ML-r2SCAN+rVV10 with HSE06 band edges predicts that Fm-3m YSe(100) on Pnma Sr2Si(100) (remark: this method failed a lab check) has an Ec − EF at the interface of 0.26 eV.

ML-r2SCAN+rVV10 with HSE06 band edges gives Pm-3m FeCo(110) on Pna21 LiB3O5(100) (remark: this method failed a lab check) an Ec − EF at the interface of 3.32 eV.

ML-r2SCAN+rVV10 with HSE06 band edges predicts that cubic Na₂S(111) contacted by hexagonal Mg(0001) (remark: this method failed a lab check) has an Ec − EF at the interface of 1.31 eV.

ML-r2SCAN+rVV10 with HSE06 band edges gives tetragonal ZrO₂(100) contacted by C15 ZrW₂(110) (remark: this method failed a lab check) an Ec − EF at the interface of 1.42 eV.

ML-r2SCAN+rVV10 with HSE06 band edges predicts that zircon-type HfSiO₄(100) contacted by orthorhombic Co₂Si(101) (remark: this method failed a lab check) has an Ec − EF at the interface of 2.74 eV.

ML-r2SCAN+rVV10 with HSE06 band edges gives X₁-La₂SiO₅(010) contacted by tetragonal TiSb₂(101) (remark: this method failed a lab check) an Ec − EF at the interface of 2.24 eV.

ML-r2SCAN+rVV10 with HSE06 band edges gives rhombohedral GeTe(112̄0) contacted by cubic LaSe(100) (remark: this method failed a lab check) an Ec − EF at the interface of 0.32 eV.

ML-r2SCAN+rVV10 with HSE06 band edges gives cubic SrF₂(111) contacted by cubic YB₁₂(100) (remark: this method failed a lab check) an Ec − EF at the interface of 2.62 eV.

ML-r2SCAN+rVV10 with HSE06 band edges gives hexagonal Si₃N₄(101̄0) contacted by hexagonal NbSe₂(0001) (remark: this method failed a lab check) an Ec − EF at the interface of 4.46 eV.

ML-r2SCAN+rVV10 with HSE06 band edges gives orthorhombic Ca₃GeO(121) contacted by B20 PdGa(100) (remark: this method failed a lab check) an Ec − EF at the interface of 0.92 eV.

ML-r2SCAN+rVV10 with HSE06 band edges predicts that trigonal AlPO₄(0001) contacted by cubic Ca(111) (remark: this method failed a lab check) has an Ec − EF at the interface of 1.65 eV.

ML-r2SCAN+rVV10 with HSE06 band edges predicts that β-Ag₂MoO₄(111) contacted by hexagonal YGa₂(0001) (remark: this method failed a lab check) has an Ec − EF at the interface of 1.03 eV.

ML-r2SCAN+rVV10 with HSE06 band edges gives tetragonal TmOI(001) contacted by orthorhombic Pd₃S(110) (remark: this method failed a lab check; 4f levels left out) an Ec − EF at the interface of 1.54 eV.

ML-r2SCAN+rVV10 with HSE06 band edges gives cubic Y₂O₃(110) contacted by fcc Pt(111) (remark: this method failed a lab check) an Ec − EF at the interface of 2.85 eV.

ML-r2SCAN+rVV10 with HSE06 band edges gives trirutile Bi₂MgO₆(110) contacted by L12 HfIr₃(110) (remark: this method failed a lab check) an Ec − EF at the interface of -1.05 eV.

ML-r2SCAN+rVV10 with HSE06 band edges gives Cmcm CaAg(111) on P63/mmc BN(0001), fit 2 (remark: this method failed a lab check) an Ec − EF at the interface of 1.13 eV.

ML-r2SCAN+rVV10 with HSE06 band edges predicts that wurtzite-stannite Cu₂MgSiSe₄(010) contacted by monoclinic MoO₂(101̄) (remark: this method failed a lab check) has an Ec − EF at the interface of 1.51 eV.

ML-r2SCAN+rVV10 with HSE06 band edges gives tetragonal AgInS₂(101) contacted by orthorhombic NbB(010), coincidence cell 2 (remark: this method failed a lab check) an Ec − EF at the interface of 0.15 eV.

ML-r2SCAN+rVV10 with HSE06 band edges gives rhombohedral LaCuO₂(011̄2) contacted by orthorhombic PtSi(101) (remark: this method failed a lab check) an Ec − EF at the interface of 1.77 eV.

ML-r2SCAN+rVV10 with HSE06 band edges gives hexagonal CdSe(112̄0) contacted by tetragonal TaO₂(100) (remark: this method failed a lab check) an Ec − EF at the interface of -0.33 eV.

ML-r2SCAN+rVV10 with HSE06 band edges gives ε-ZnO₂H₂(010) contacted by AuCu3-type TmIn₃(111) (remark: this method failed a lab check; 4f levels left out) an Ec − EF at the interface of 0.75 eV.

ML-r2SCAN+rVV10 with HSE06 band edges gives orthorhombic Sr₂Si(100) contacted by tetragonal TiAl(101), coincidence cell 2 (remark: this method failed a lab check) an Ec − EF at the interface of 0.24 eV.

ML-r2SCAN+rVV10 with HSE06 band edges gives Fm-3m ScSe(100) on R-3m Ba3As2O8(0001) (remark: this method failed a lab check) an Ec − EF at the interface of 1.07 eV.

ML-r2SCAN+rVV10 with HSE06 band edges predicts that cubic KHgF₃(110) contacted by cubic CoSi₂(111) (remark: this method failed a lab check) has an Ec − EF at the interface of 0.29 eV.